formula	space group	system	method	remark	result
SnRh2	Cmcm	-	ML-r²SCAN+rVV10	-	formation energy from the elements -0.30 eV per atom
PdP	P-3m1	(0001) slab	ML-DFT (r2SCAN)	-	work function φ 4.89 eV
In2Ga3P3WO16	P21	-	ML-DFT (r2SCAN)	-	predicted bandgap energy 1.77 eV
amorphous Te-Ge-As (35 at.% Ge and 9 at.% As, balance Te)	-	-	ML-hybrid DFT (HSE06)	a learned potential made the glass	predicted electronic band gap ignoring tail states 1.25 eV